ML estimates for possibly hypothetical materials

YScAl4N6 (P-3m1)
functional: ML-r2SCAN
electron band mass: 0.64 mₑ

AcCr3(BO3)4 (R32)
functional: ML-r2SCAN+U
electron band mass: 3.6 mₑ

Ca₂Gd₂MgTi₃O₁₂ (P1̄)
functional: ML-r2SCAN
electron band mass: 1.50 mₑ

Rb3Eu3Gd2Np2O16 (P63/mmc)
functional: ML-r2SCAN
electron band mass: 19.9 mₑ

Zn2Si3Se8 (P4332)
functional: ML-r2SCAN
electron band mass: 0.48 mₑ

HgGaTeCl (P3m1)
functional: ML-r2SCAN+rVV10
electron band mass: 0.219 mₑ

Cs3ScP2 (P-1)
functional: ML-r2SCAN+rVV10
electron band mass: 0.72 mₑ

C₁₅H₈Cl₄N₂O (P1)
functional: ML-r2SCAN+rVV10
electron band mass: 6.5 mₑ

BiSb₃Se₆ (C2/m)
functional: ML-HSE06 with spin–orbit coupling
electron band mass: 0.175 mₑ

Mg₂AgBC₈N₈ (P4̄3m)
functional: ML-r2SCAN
electron band mass: 3.9 mₑ

K₂RbTlI₄ (R32)
functional: ML-r2SCAN+rVV10
electron band mass: 0.75 mₑ

Ba₂SnO₃ (P1̄)
functional: ML-r2SCAN
electron band mass: 0.91 mₑ

InTeS₂ (P1̄)
functional: ML-r2SCAN+rVV10
electron band mass: 0.35 mₑ

CaPuO₄ (R3̄m)
functional: ML-r2SCAN+U
electron band mass: 3.3 mₑ

Pb₂MgSnO₅ (Cmc2₁)
functional: ML-r2SCAN
electron band mass: 0.47 mₑ

Li₅Bi₃AtBr₁₃ (P2/m)
functional: ML-r2SCAN+rVV10
electron band mass: 0.58 mₑ